ML-DFT-r2SCAN gives crystalline TaHfN2 on amorphous Al2O3 with 2 O/nm² between them (remark: a learned potential made the glass; this method failed a lab check) a Φm,eff of 5.20 eV. ML-DFT-r2SCAN gives crystalline WZrN2 on amorphous HfO2 (remark: a learned potential made the glass; this method failed a lab check) a Φm,eff of 4.37 eV. ML-DFT-r2SCAN gives largely disordered Ta3V on amorphous HfSiO4 with 2 O/nm² between them (remark: a learned potential made the glass; this method failed a lab check) a Φm,eff of 4.13 eV. ML-DFT-r2SCAN predicts that the largely disordered CaNb/a-Al2O3 interface (remark: a learned potential made the glass; this method failed a lab check) has a Φm,eff of 3.19 eV. ML-DFT-r2SCAN gives the crystalline Mo3Pd/a-Al2O3 interface, interfacial oxygen 2 nm⁻² (remark: a learned potential made the glass; this method failed a lab check) a Φm,eff of 4.45 eV. ML-DFT-r2SCAN predicts that the crystalline IrTa/a-HfSiO4 interface, interfacial oxygen 2 nm⁻² (remark: a learned potential made the glass; this method failed a lab check) has a Φm,eff of 4.70 eV. ML-DFT-r2SCAN predicts that the Mn3Ir/a-ZrO2 interface (remark: a learned potential made the glass; this method failed a lab check) has a Φm,eff of 4.36 eV. ML-DFT-r2SCAN gives BiZr on amorphous ZrO2 (remark: a learned potential made the glass; this method failed a lab check) a Φm,eff of 3.72 eV. ML-DFT-r2SCAN predicts that the Sn3Re/a-HfO2 interface (remark: a learned potential made the glass; this method failed a lab check) has a Φm,eff of 4.26 eV. ML-DFT-r2SCAN gives the PtSi3/a-Al2O3 interface (remark: a learned potential made the glass; this method failed a lab check) a Φm,eff of 4.11 eV. ML-DFT-r2SCAN predicts that the largely disordered Pt3Lu/a-HfO2 interface (remark: a learned potential made the glass; this method failed a lab check) has a Φm,eff of 4.46 eV. ML-DFT-r2SCAN gives the Mg3Ti/a-ZrO2 interface, interfacial oxygen 4.5 nm⁻² (remark: a learned potential made the glass; this method failed a lab check) a Φm,eff of 3.49 eV.